Surrogate-model predictions:

compound & space group & case & functional & remark & result \\
\hline
Pt (111) bonded to KCl (001) & - & - & ML-r2SCAN+rVV10 with HSE06 band edges & - & n-type barrier height 3.73 eV \\
Hf₅SnO₁₂ & P4₂/mnm & Hf self-interstitial (Hfᵢ) & ML-r2SCAN with HSE06 band edges & further charges may be stable & (+/0) level relative to the valence band maximum 4.10 eV \\
Tm₂GaSiSe₄ & P3̄m1 & - & ML-r2SCAN meta-GGA & - & average LTC at 300 K excluding isotope scattering, from r2SCAN Boltzmann transport calculations 5.3 W/m-K \\
amorphous Si65Al31La4 oxide & - & - & ML-HSE06 hybrid DFT & a learned potential made the glass & predicted bandgap energy with band tails included 5.75 eV \\
MgCo₆Ga₆ & Immm & - & ML-r2SCAN meta-GGA & - & G 69 GPa \\
HfSi₂O₆ & P4₂/mnm & - & ML-r2SCAN meta-GGA & - & G 155 GPa \\
ZnO/In₀.₀₆₂₅Al₀.₉₃₇₅N heterojunction, pseudomorphic on GaN(101̄0) & - & - & ML-HSE06 + SOC & this method failed a lab check & conduction-band edge of In₀.₀₆₂₅Al₀.₉₃₇₅N above that of ZnO 1.22 eV \\
LuZn₃ & P1 & Zn–Lu antisite pair, charge: 0 & ML-r2SCAN meta-GGA & - & formation energy of a pair of neighbouring anti-site defects 2.05 eV \\
elemental tin & P6₃/mmc & (112̄2) face & ML-r2SCAN+rVV10 & - & electron work function 4.31 eV \\
Mg3HgS4 & P-43m & C on S's site & an ML model of the study of a defect (r2SCAN, against HSE06's band edges) & further charges may be stable & formation energy of the defect with the Fermi level at mid-gap, under growth conditions that favour it 5.61 eV \\
AgPS & Pnma & - & ML-r2SCAN meta-GGA & - & static k value 11.4 \\
Ba₁₆Pt₇SiO₃₂ & C2/m & - & ML-r2SCANh & - & ΔE_f -2.26 eV per atom \\
VRu₁₅B₂₄ & P3m1 & - & ML-GGA-PBEsol & - & B_0 326 GPa \\
MgBa3O4 & Pmn21 & Al on Mg's site, in the growth that favours it most & ML-r2SCAN with HSE06 band edges & further charges may be stable & midgap formation energy -1.25 eV \\
Zr₆MnGe₂ & P6̄2m & - & ML-r2SCAN meta-GGA & - & B_0 109 GPa \\
CoScBi₂ & Pmm2 & - & ML-r2SCAN+rVV10 & - & B_0 56 GPa \\